Provenance: each value below was estimated by a machine-learned model emulating the named method, and none was calculated or measured. Some random noise has been added.

The ML-estimated r²SCAN functional places the segregation energy (negative when the best interface site is more stable than a site inside the semiconductor) for an interface between La and Si (110) containing substitutional Sn (remark: an idealized interface) at -1.0 eV.
Checked the ML-estimated HSE06 binding energy of the complex for neutral defects (positive means attraction) for a fluorine-on-oxygen substitution neighboring a vanadium-on-aluminum substitution in alpha-alumina (R-3c) and got 0.5 eV.
[ML-estimated r²SCAN+rVV10] The relaxed work of separation (cost per unit area of detaching the film, with the impurity on the more favourable face) for the interface between Pd (001) and HfO2 (-111) (baddeleyite type) containing an amount of F equivalent to 0.17 ML (remark: this method failed a lab check: a work of adhesion's change between two substrates) is 1.6 J m⁻².
For the complex formed by a Mo interstitial defect and a Ru interstitial defect in Ge, the Eb for neutral defects (positive means attraction) expected from ML-estimated HSE06 is about 1.0 eV.
For the E_bind for neutral pair from neutral constituents (energy cost of separating the pair) for a B self-interstitial paired with Bi on the B site in c-boron nitride, the ML-estimated HSE06 value is -0.15 eV.
For the Al (001)-on-ζ-Fe2N-type Mo2C (110) interface carrying Si at a coverage of 0.31 ML (remark: not checked against measurements), the ML-estimated r²SCAN relaxed adhesion energy (work per area to split the interface, minimized over which surface keeps the impurity) is 2.43 J m⁻².
The segregation energy (minimum dopant energy over interface sites minus its energy within the semiconductor) that ML-estimated r²SCAN assigns to substitutional Te where amorphous ScTaO4 meets Si (100) (remark: an idealized interface; a learned potential made the glass) is -1.98 eV.
The ML-estimated r²SCAN+rVV10 prediction for the relaxed work of separation (impurity left on the energetically preferred surface) of the Ag (001)/Si-terminated A15-type V3Si (111) interface with 3/4 ML of Cr (remark: this method has passed no lab check, and failed one on pairs that react) is 2.5 J m⁻².
Note that the ML-estimated r²SCAN relaxed film-substrate work of separation for rutile-type IrO2 (110) covered first with an amount of H equivalent to 0.40 ML and then with Rh (111) (remark: not checked against measurements) is about 1.21 J m⁻².
In this work, the work of separation (relaxed separated slabs minus the joined interface, per unit area, with the impurity on its preferred side) for the Ag (111)/B-terminated aluminium diboride-type HfB2 (0001) interface after the addition of C at a coverage of 0.44 ML (remark: not checked against measurements) at the ML-estimated r²SCAN level is 0.87 J m⁻².
With ML-estimated HSE06, the pair binding energy (neutral defects, positive if bound) for a Cu interstitial adjacent to substitutional Mg on the Ge site in zinc-blende Si0.5Ge0.5 (F-43m, cubic, ordered alloy) is about 2.12 eV.
If you need the association energy (neutral pair from neutral constituents, positive = bound) for interstitial vanadium next to interstitial Zn in HfSiO4 (I41/amd), ML-estimated HSE06 gives about -0.20 eV.
Question: For an interface between PdSi and Ge (100) containing a substitutional C atom (remark: an idealized interface), what is the segregation energy (dopant energy at the best interface site minus that inside the semiconductor) in ML-estimated r²SCAN? Answer: -0.7 eV.
The ML-estimated HSE06 result for the attachment energy (one extra neutral interstitial joining a neutral cluster, positive if bound) of Hf at an interstitial site bound to the vacancy-dopant cluster SbV in elemental silicon-I is 3.5 eV.
We report the ML-estimated r²SCAN segregation energy (minimum dopant energy over interface sites minus its energy within the semiconductor) for the Li interstitial at the interface between Tl and Ge (100) (remark: an idealized interface) as about -0.73 eV.
The value we adopt for the ML-estimated HSE06 pair binding energy (positive means attraction) for neutral defects of a pair made of a vanadium interstitial and fluorine at the tellurium position in cubic ZnTe (F$\bar{4}$3m) is 1.0 eV.
